Within ML-r2SCAN+U, the neutral point defect $\mathrm{V_{Y}}$ in Sr$_{3}$ScYO$_{6}$ (R-3c, #167) (Y-rich chemical potentials) is found to have a defect formation energy of 12.65 eV.

A neutral O vacancy in NiTeO4 (P2/c) (O-rich) was studied in ML-GGA-PBEsol, where its defect formation energy equals 2.06 eV.